Machine-learning estimates, not calculations

Mn on Hf's site next to interstitial Mn in HfO2 in Pca21 was studied in ML-estimated HSE, where its E_bind ((Mn_Hf-Mn_i)^{2-} from Mn_Hf^{2-} + Mn_i^{0}, positive means attraction) equals 0.97 eV.